Machine-learning estimates, not calculations

Crystal	Functional	Remark	Result
δ-NbN(100) on a scheelite-type ZrGeO₄(001) substrate	ML-r2SCAN+rVV10	this method failed a lab check: work of separation	work of interfacial separation 1.36 J/m2
I4/mcm Nb5Ge3(110) on Pm-3n V3Sn(110)	ML-r2SCAN+rVV10	-	work of interfacial separation 4.98 J/m2
L10 MnPt(110) on a hexagonal CaAgP(101̄0) substrate	ML-r2SCAN+rVV10	this method failed a lab check: work of separation	work of interfacial separation 2.47 J/m2
D03 Fe₃Al(100) on a L12 NbRh₃(100) substrate	ML-r2SCAN+rVV10	-	work of interfacial separation 4.28 J/m2
β-Mo₂N(001) on a cubic CoSi(100) substrate	ML-r2SCAN+rVV10	-	work of interfacial separation 3.88 J/m2
Pm-3m BaSnO3(110) on R-3m CuAlO2(01-12)	ML-r2SCAN+rVV10	-	work of interfacial separation 1.61 J/m2
V(110)/RuSi(110) interface	ML-r2SCAN+rVV10	this method has passed no lab check, and failed one on pairs that react	work of separation (WoS) 4.65 J/m2
hexagonal Ti₂GaC(0001) on an orthorhombic Pt₂Ge₃(100) substrate	ML-r2SCAN+rVV10	-	work of interfacial separation 4.38 J/m2
C15 LuIr₂(100) on a pyrochlore Bi₂Ru₂O₇(100) substrate	ML-r2SCAN+rVV10	-	work of interfacial separation 4.5 J/m2
Pnma Ni3B(011) on Fd-3m YRh2(100)	ML-r2SCAN+rVV10	-	work of interfacial separation 3.53 J/m2
orthorhombic ZrSi(010) on a hexagonal Nb₃Te₄(101̄0) substrate	ML-r2SCAN+rVV10	-	work of interfacial separation 1.5 J/m2
hexagonal Hf₂S(0001) on a tetragonal Sn(101) substrate	ML-r2SCAN+rVV10	-	work of interfacial separation 3.26 J/m2
hexagonal LiPd(0001) on a tetragonal Hf₃Te₂(001) substrate	ML-r2SCAN+rVV10	-	work of interfacial separation 1.27 J/m2
hexagonal CaP(101̄0) on an orthorhombic BaB₂Se₆(001) substrate	ML-r2SCAN+rVV10	-	work of interfacial separation 0.75 J/m2
cubic YIr₂(111) on a tetragonal V₃B₂(110) substrate	ML-r2SCAN+rVV10	-	work of interfacial separation 4.17 J/m2
Cmcm ScSi(111) on P63/mmc Cr2AlC(0001)	ML-r2SCAN+rVV10	-	work of interfacial separation 3.87 J/m2
Fm-3m TiN(100) on Cmcm CaTi2O4(010)	ML-r2SCAN+rVV10	-	work of interfacial separation 1.77 J/m2
cubic PtSn₂(111) on a trigonal Ag₂F(011̄1) substrate	ML-r2SCAN+rVV10	-	work of interfacial separation 1.15 J/m2
Sr(111)/baddeleyite-type HfO₂(111) interface	ML-r2SCAN+rVV10	this method failed a lab check: a work of adhesion's change between two substrates	work of separation (WoS) 0.98 J/m2
I4/mmm Pt2Si(100) on Pa-3 PtAs2(100)	ML-r2SCAN+rVV10	this method failed a lab check: work of separation	work of interfacial separation 2.19 J/m2
cubic PdCu₃(100) on a cubic LaZn(110) substrate	ML-r2SCAN+rVV10	-	work of interfacial separation 2.96 J/m2
bcc Li(100) on a rhombohedral AlF₃(101̄4) substrate	ML-r2SCAN+rVV10	this method failed a lab check: work of separation	work of interfacial separation 1.18 J/m2
tetragonal MoO₂(100) on a monoclinic Ta₆S(100) substrate	ML-r2SCAN+rVV10	-	work of interfacial separation 2.53 J/m2
cubic NaBr(100) on a tetragonal LaOF(100) substrate	ML-r2SCAN+rVV10	-	work of interfacial separation 0.41 J/m2